amorphous Zn51In26La23 oxide by ML-r2SCAN (remark: a learned potential made the glass) -> dielectric constant κ (static) 17.0
a-Ba0.78W0.22 (ρ = 2.395 g/cm³) by ML-r²SCAN+rVV10 (remark: a learned potential made the glass) -> tensile modulus 27.4 GPa
Ag1 H2 P1 S2 Se2 (#1) by ML-r2SCAN -> static εr 8.1
Al3Si/amorphous Al2O3, with 4.5 interfacial O atoms per nm² by ML-r2SCAN (remark: a learned potential made the glass; this method failed a lab check) -> effective metal work function 3.57 eV
Bi2 O6 V1 Zn1 (#8) by ML-r²SCAN+U -> electron effective mass m* 1.40 m_0
β-Ga2O3/β-(Al0.625Ga0.375)2O3 interface, (−201) orientation, at the in-plane lattice constant of β-Al0.75Ga1.25O3 by an ML model of a dielectric-dependent hybrid+SOC (remark: this method failed a lab check) -> conduction band offset Ec(second layer) − Ec(first layer) 1.07 eV
Ga1 P1 (#216), gallium vacancy defect, optimal growth conditions for forming the defect by ML-r²SCAN with HSE06 band edges (remark: further charges may be stable) -> midgap formation energy 2.86 eV
melt-quenched amorphous magnesium silicon titanium oxynitride (Mg0.65Si0.31Ti0.04O1.194N0.104) by ML-r2SCAN (remark: a learned potential made the glass) -> predicted energy gap including band tails 3.27 eV
Sc4Ti2N3 (I41), (110) surface by ML-r2SCAN -> work function Φ 3.09 eV
Ga1 Na3 O6 Rh2 (#12), temperature: 300 by ML-r2SCAN -> direction-averaged phonon thermal conductivity of the isotopically pure crystal at 300 K from the Boltzmann transport equation with r2SCAN 13.2 W m-1 K-1
melt-quenched amorphous Ge0.39Se0.3As0.21S0.1 by ML-r²SCAN+D3 (remark: a learned potential made the glass) -> predicted bandgap energy with band tails omitted 1.39 eV
Ge1 S2 Sc4 (130) surface (#65) by ML-r2SCAN -> γ_surf 0.81 J m⁻²
melt-quenched amorphous In0.56Ge0.32Zn0.12O1.6 by ML-r²SCAN+rVV10 (remark: a learned potential made the glass) -> tensile modulus 96 GPa
ordered Si0.5Ge0.5Se2 (#70) by ML-HSE06 -> ion-clamped dielectric constant 5.58
Br3 Cl18 Cu4 Pu3 Tl2 (#5) by ML-r²SCAN+rVV10 -> electron effective mass m* 13.6 m_0
Al1 Ni1 Ta2 (#225), neutral tantalum vacancy defect, Ta-rich limit by ML-r2SCAN -> formation enthalpy 1.18 eV
LuAgO2 (R-3m), Ag migration by the interstitial mechanism, charge: 1, path: the easiest by ML-r²SCAN on a learned potential's paths -> migration barrier 0.14 eV
MgNiO3 (Pnma) by ML-HSE06 -> predicted band-gap energy 1.28 eV
Ca5In2O2 (C2/m) by ML-r²SCAN+rVV10 -> shear modulus of elasticity 23.9 GPa
Mg3 Sc2 (#139) by ML-r²SCAN+rVV10 -> formation energy from the elements -0.04 eV/atom
Ca2Pd2Ga (C2/c), (010) surface by ML-r2SCAN -> work function Φ 3.26 eV
GaAs0.9375Sb0.0625/InAs on GaSb(001) by ML-HSE06+SOC (remark: this method failed a lab check) -> conduction band offset Ec(second layer) − Ec(first layer) -0.15 eV
Cmcm BaZnOS(010) on Fm-3m Xe(111), fit 2 by ML-r²SCAN+rVV10 with HSE06 band edges -> valence band offset Ev(film) − Ev(substrate) 2.06 eV
K0.5Na0.5SbO3/PbZr0.75Hf0.25O3 interface, (001) orientation, at the in-plane lattice constant of SrTiO3 by an ML model of a dielectric-dependent hybrid+SOC (remark: this method failed a lab check) -> valence band offset Ev(first layer) − Ev(second layer) -1.58 eV